Estimates, from a fitted model

ML-estimated thermal conductivity k (LaYCo<sub>7</sub> (P6<sub>3</sub>/mmc, #194)): 4.92 W/mK
Worth remembering: Al8C5Br2N6 has an ML-estimated highest zone-centre phonon frequency of 1297 cm⁻¹.
Pd<sub>3</sub>S    ML-estimated Young's modulus E    110 GPa
The ML-estimated melting point characteristic of NaLi<sub>2</sub>AlF<sub>6</sub> is 1489 K.
Here, NaEuAsO0.08S3.92 has an ML-estimated band-gap energy of 1.77 eV.
Meanwhile, the ML-estimated phonon thermal conductivity of KP<sub>2</sub> is 1.01 W/(m K).
Properties of Ag<sub>3</sub>As<sub>0.47</sub>Sb<sub>0.53</sub>S<sub>3</sub>
ML-estimated band gap: 1.98 eV
As discussed, the ML-estimated modulus of elasticity of Sr0.25Ca0.75SO4 is 53 GPa.
What's the ML-estimated elastic constant C12 of Gd<sub>6</sub>Ti<sub>6</sub>W<sub>2</sub>O<sub>27</sub>? It's 129 GPa.
At ambient conditions the ML-estimated atomic volume Ω of SrLaCuTaO6 is 12.47 Å³.
Ti<sub>0.92</sub>Fe<sub>0.08</sub>Ga is associated with an ML-estimated heat of formation of -0.47 eV/atom.
Sr<sub>1.9</sub>Mg<sub>0.1</sub>Ge sample notes — ML-estimated bandgap should be 1.18 electron volts.
ML-estimated a lattice parameter of Co<sub>2</sub>PH<sub>3</sub>PbO<sub>3</sub> (R-3, #148) at 300 K: 5.86 angstroms
Example 2.3. Zn<sub>3</sub>In<sub>7</sub>Fe<sub>3</sub>O<sub>18</sub> has an ML-estimated electron effective mass of 0.295 m_e.
It is known that CuIr<sub>1.87</sub>Cr<sub>0.13</sub>S<sub>4</sub> (Fd-3m, #227) has an ML-estimated a-axis length of 10.07 Å.
Mn<sub>2</sub>Sn<sub>3</sub> (space group Fdd2, #43) (RT): ML-estimated rigidity = 37.8 GPa